Machine-learning estimates, not calculations

| formula | method | remark | ideal work of separation [J/m^2] |
|---|---|---|---|
| CaZrO3(010)/SrO(100) interface | ML-predicted r²SCAN+rVV10 | - | 1 |
| V3B2(110)/AlTi4N3(0001) interface | ML-predicted r²SCAN+rVV10 | - | 5.8 |
| MoO3(100)/AlNbO4(20-1) interface | ML-predicted r²SCAN+rVV10 | - | 0.3 |
| R-3c LaCuO3(01-12) on Im-3m Ta(110) | ML-predicted r²SCAN+rVV10 | - | 7.7 |
| ScAs(100)/MoO3(100) interface | ML-predicted r²SCAN+rVV10 | this method failed a lab check: work of separation | 1.3 |
| Ba2In2O5(100)/ZnAl2Te4(100) interface | ML-predicted r²SCAN+rVV10 | - | 1.8 |
| Na(110)/Nb5Si3(100) interface | ML-predicted r²SCAN+rVV10 | - | 1.3 |
| Fe2B(101)/hexagonal GaN(10-10) interface | ML-predicted r²SCAN+rVV10 | this method failed a lab check: work of separation | 2.3 |
| Nb(100)/Pt(100) interface | ML-predicted r²SCAN+rVV10 | - | 5.5 |
| Fdd2 Ba3P4(010) on Pnma SrSnO3(001) | ML-predicted r²SCAN+rVV10 | - | 1.3 |
| FeAl6(001)/YCu5(10-10) interface | ML-predicted r²SCAN+rVV10 | - | 2.9 |
| Pm-3m LaPb3(110) on Pm-3m YPt3(111) | ML-predicted r²SCAN+rVV10 | - | 2.5 |
| Fm-3m NdTe(100) on R-3m SnSb2Te4(0001) | ML-predicted r²SCAN+rVV10 | this method failed a lab check: work of separation | 0.6 |
| CaAg(001)/AgCu2PS4(010) interface | ML-predicted r²SCAN+rVV10 | this method failed a lab check: work of separation | 1.4 |
| Fm-3m LaMg3(111) on Pm-3m PrCd(111) | ML-predicted r²SCAN+rVV10 | - | 2.1 |
| MoN(10-10)/tetragonal ZrO2(001) interface | ML-predicted r²SCAN+rVV10 | this method failed a lab check: work of separation | 2.1 |
| Ti5Si4(101)/LaSn3(110) interface | ML-predicted r²SCAN+rVV10 | - | 2.3 |
| VNi3(112)/SrCO3(100) interface | ML-predicted r²SCAN+rVV10 | this method failed a lab check: work of separation | 1 |
| Pd2Si(10-10)/TiRe(100) interface | ML-predicted r²SCAN+rVV10 | - | 4.4 |
| Cu3Sn(001)/Fe2B(101) interface | ML-predicted r²SCAN+rVV10 | - | 2.6 |
| LiZn(111)/SbI3(0001) interface | ML-predicted r²SCAN+rVV10 | this method failed a lab check: work of separation | 1.2 |
| I4/mmm TiH2(101) on P6/mmm HfB2(10-11) | ML-predicted r²SCAN+rVV10 | - | 2.8 |
| Zr3Al3C5(0001)/HgCdO2(010) interface | ML-predicted r²SCAN+rVV10 | this method failed a lab check: work of separation | 3.1 |
| VNi3(101)/Ga(001) interface | ML-predicted r²SCAN+rVV10 | - | 3.9 |
| Pd3Sn(100)/CrB(111) interface | ML-predicted r²SCAN+rVV10 | - | 3.6 |
| Pt2Si(101)/PtSi(101) interface | ML-predicted r²SCAN+rVV10 | - | 2.6 |
| TaIr3(100)/WN(10-12) interface | ML-predicted r²SCAN+rVV10 | - | 6.1 |
| RuAl(110) on TiSi2(010) (C49 structure) | ML-predicted r²SCAN+rVV10 | this method has passed no lab check, and failed one on pairs that react | 4.1 |
| Immm CsO(011) on P63/mmc BN(0001) | ML-predicted r²SCAN+rVV10 | - | 0.2 |
| TiRe(110)/CaF2(110) interface | ML-predicted r²SCAN+rVV10 | this method failed a lab check: work of separation | 0.7 |
| I4/mcm CuAl2(110) on P-4m2 InGaAs2(001) [zincblende (100)] | ML-predicted r²SCAN+rVV10 | this method failed a lab check: work of separation | 1.2 |
| Cmcm ZrSi(111) on I4/mmm Gd2BiO2(103) | ML-predicted r²SCAN+rVV10 | - | 1.5 |